ML estimates for real and hypothetical materials (not first-principles results).

[ML-r²SCAN with HSE06 band edges] CaMgSi [Pnma], V on Ca's site, in the growth that favours it most (remark: further charges may be stable): formation energy with the Fermi level at midgap = 1.3 eV